According to ML-r2SCAN+rVV10, the (001) facet of Ba6 N2 Na1 Nb1 P4 (Pmmn) has an ionization potential of 2.2 eV. According to ML-r2SCAN+rVV10, amorphous Co47Al42P11 oxide (remark: a learned potential made the glass) has a formation energy per atom (E$_{form}$) of -2.5 eV per atom. According to ML-r2SCAN+rVV10, a-Ge$_{0.56}$Zr$_{0.38}$Ba$_{0.06}$O$_{1.94}$ (remark: a learned potential made the glass) has a formation energy per atom (E$_{form}$) of -2.5 eV per atom. According to ML-r2SCAN+rVV10, a-Ta$_{0.67}$Hf$_{0.29}$Nb$_{0.04}$O$_{2.355}$ (remark: a learned potential made the glass) has a gravimetric density of 7.9 g/cm^3. At the ML-HSE06 level, amorphous Y55Si45 oxide (remark: a learned potential made the glass) shows a predicted band gap E$_g$ including band-tail states of 5.6 eV. At the ML-HSE06 level, Hf1 S24 Si11 (P2) shows a predicted E$_{gap}$ of 3.0 eV. At the ML-r²SCAN level, amorphous Si56Co33La11 oxide (remark: a learned potential made the glass) shows a zero-frequency dielectric constant of 8. According to ML-r2SCAN with HSE06 band edges, an Au$_\text{Hg}$ center in Cu2 Ge1 Hg1 S3 Se1 (Cm) (in the growth limit that most favours this defect) (remark: further charges may be stable) has a defect formation energy E^f for a mid-gap Fermi level of 0.6 eV. At the ML-r²SCAN level, Ba9Li12Y4Ge12N30 (C2/m) (at 300 K) shows a lattice thermal conductivity κ$_{pure}$ of isotopically pure material of 2.3 W/m-K. According to ML-HSE06, the (100) surface of Rb2Mg2FeH8 (Pbam) (from the bulk band edges) has an ionization potential of 4.5 eV. According to ML-r2SCAN, quasi-harmonic to first order, Co4 Pt1 Sn3 (Im$\bar{3}$m) has a mean linear thermal expansion coefficient at room temperature from r2SCAN of 15 ppm/K. At the ML-HSE06 level, B6 F1 Mg2 (Pbam) shows a predicted E$_{gap}$ of 0.0 eV. At the ML-r²SCAN level, Bi4 S5 Se1 (P2$_1$/m) shows an electronic part of the relative permittivity at the r²SCAN level of 13. According to ML-r2SCAN+rVV10, monoclinic Cu$_2$GeSe$_3$(010) covered by cubic Mg$_2$Sn(110) (remark: this method failed a lab check) has a W$_{sep}$ of 1.0 J m⁻². At the ML-r2SCAN and r2SCAN+rVV10 level, Sc2 Se1 Te2 (C2/m) shows a high-frequency dielectric constant of 10. At the ML-r²SCAN level, As2 Be4 Na6 P6 Zn3 (Cmcm) (temperature: 300) shows an average lattice thermal conductivity κ$_L$ at room temperature without isotope scattering (Boltzmann transport equation, r2SCAN) of 2.5 W/m-K. According to ML-r²SCAN, Ca1 Ge2 Ir3 La6 Sn2 (Pnma) has a rigidity modulus of 28 GPa. At the ML-r2SCAN+rVV10 level, Cs2NaInCl6 (Fm-3m) shows a m$_e$* of 0.5 m_0. At the ML-r2SCAN+rVV10 with HSE06 band edges level, the Tl(10$\bar{1}$0)/1L MoTe$_2$ contact (remark: this method failed a lab check) shows a Schottky barrier to the conduction band of 0.4 eV. At the ML-r²SCAN level, Al2 In4 Mo3 O18 (P6$_3$/m) shows a heat of formation of -2.2 eV per atom. According to ML-r²SCAN, the (0001) facet of H13 Li1 Mg4 Ru2 (P6$_3$/mmc) has an ionization potential of 5.3 eV. At the ML-r²SCAN level, Hg2SnF8 (C2/m) shows a m$_e$* of 0.4 m_0. According to ML-HSE06 + SOC, Zn0.4375Cd0.5625Se/GaAs on GaAs(110) (remark: this method failed a lab check) has a valence-band offset (Zn$_{0.4375}$Cd$_{0.5625}$Se minus GaAs) of -0.7 eV. According to ML-r2SCAN+rVV10 with HSE06 band edges, monolayer antimonene on Zr(0001) (remark: this method failed a lab check) has a Schottky barrier to the conduction band of 0.9 eV. At the ML-r2SCAN with HSE06 band edges level, a La$_\text{Ca}$ center in ekanite (Ca$_2$ThSi$_8$O$_{20}$) (in the growth limit that most favours this defect) (remark: further charges may be stable) shows a defect formation energy E^f for a mid-gap Fermi level of -0.6 eV. According to ML-r²SCAN, Au4 La1 Sn6 (P$\bar{6}$m2) has an unscreened plasma frequency of 4.0 eV. At the ML model of a learned potential level, a-Sr$_{0.78}$Si$_{0.17}$Y$_{0.05}$O$_x$N$_y$ (N/(N+O) = 0.2) shows a specific mass of 4.2 g/cm^3. At the ML-r2SCAN+rVV10 level, trigonal SiO$_2$(10$\bar{1}$0) covered by tetragonal BaCu$_2$O$_2$(001), lattice match 4 (remark: this method failed a lab check) shows a W$_{sep}$ of 2.5 J m⁻². According to ML-r2SCAN with HSE06's shift, amorphous Sb26Ge21Te53 (remark: a learned potential made the glass; this method failed a lab check) has a predicted optical gap E$_{opt}$ from Tauc extrapolation of 0.5 eV. At the ML-r²SCAN level, the (101) facet of Co3 Ir1 Mn18 Pt5 Rh9 (C2/m) shows a *OH adsorption energy ΔE from r2SCAN of -1.0 eV. At the ML-r²SCAN level, PtTi on top of HfO$_2$, interfacial oxygen 7 nm⁻² (remark: a learned potential made the glass) shows a rigid work of separation of 4.1 J m⁻². At the ML-r2SCAN+rVV10 level, the (103) surface of Rb2PbZnO4 (I-4) shows a specific surface energy of 0.7 J m⁻².